Estimated by a model fitted to DFT

{"compound": "alpha-quartz SiO2", "system": "Hf substituting for Si next to Ca at a site normally held by Si", "method": "surrogate HSE06", "remark": "shallow levels aren't counted", "position of the -1/-2 level above the VBM [eV]": 3.54}
{"compound": "monoclinic HfO2", "system": "W_Hf substitution beside Be in place of one Hf atom", "method": "estimated HSE06", "remark": "shallow levels aren't counted", "transition level above valence band (+2/0) [eV]": 0.95}
{"compound": "h-BN", "space_group": "P63/mmc", "system": "B_N substitutional defect directly beside substitutional Sc on the B site", "method": "estimated HSE06", "remark": "shallow levels aren't counted", "energy of the +1/0 transition above the valence band top [eV]": 1.74}
{"compound": "θ-Al2O3", "space_group": "C2/m", "system": "Be on Al's site next to Cd on Al's site", "method": "ML-estimated HSE06", "remark": "shallow levels aren't counted", "transition level above valence band (+1/0) [eV]": 0.42}
{"compound": "zinc-blende SiGe", "space_group": "F-43m", "system": "B on Ge's site next to interstitial Si, an ordered alloy", "method": "estimated HSE06", "remark": "shallow levels aren't counted", "ε(+1/-1) referenced to the valence band edge [eV]": 0.84}
{"compound": "rock-salt MgO", "system": "Li on Mg's site next to interstitial Fe", "method": "ML-HSE06", "remark": "shallow levels aren't counted", "transition level above valence band (+2/+1) [eV]": 1.92}
{"compound": "silicon", "system": "Ag on Si's site next to interstitial Cu", "method": "estimated HSE06", "remark": "shallow levels aren't counted", "+1/0 level relative to the VBM [eV]": 0.41}
{"compound": "C", "space_group": "Fd-3m", "system": "vacancy left by a missing C atom directly beside the B_C substitutional defect", "method": "surrogate HSE06", "remark": "shallow levels aren't counted", "energy of the 0/-1 transition above the valence band top [eV]": 1.56}
{"compound": "rhombohedral perovskite LaAlO3", "system": "As on La's site next to Mg on Al's site", "method": "ML-estimated HSE06", "remark": "shallow levels aren't counted", "transition level above valence band (+3/+2) [eV]": 0.2}
{"compound": "4H-SiC", "system": "nearest-neighbor pair of a Be atom at an interstitial site and S on the C site", "method": "surrogate HSE06", "remark": "shallow levels aren't counted", "+1/0 level relative to the VBM [eV]": 2.62}
{"compound": "fluorite CaF2", "system": "Li at an interstitial site directly beside substitutional Zr on the Ca site", "method": "estimated HSE06", "remark": "shallow levels aren't counted", "transition level above valence band (+1/0) [eV]": 8.64}
{"compound": "zircon (ZrSiO4)", "system": "nearest-neighbour pair of C substituting for Si and the Be-on-Si substitution", "method": "ML-estimated HSE06", "remark": "shallow levels aren't counted", "position of the -2/-4 level above the VBM [eV]": 6.3}
{"compound": "anatase TiO2", "system": "Ga substituting for Ti beside B replacing a Ti atom", "method": "ML-HSE06", "remark": "shallow levels aren't counted", "position of the 0/-2 level above the VBM [eV]": 1.2}
{"compound": "β-Ga2O3", "system": "Se_O substitution beside Br on the O site", "method": "ML-HSE06", "remark": "shallow levels aren't counted", "E(+3/+1) − E_VBM [eV]": 1.22}
{"compound": "wurtzite ZnO", "system": "Sr_Zn substitution paired with a vacancy on the Zn site", "method": "ML-predicted HSE06", "remark": "shallow levels aren't counted", "transition level above valence band (+1/0) [eV]": 0.5}
{"compound": "zinc-blende InP", "system": "Ga on P's site next to interstitial Na", "method": "ML-HSE06", "remark": "shallow levels aren't counted", "transition level above valence band (0/-1) [eV]": 0.8}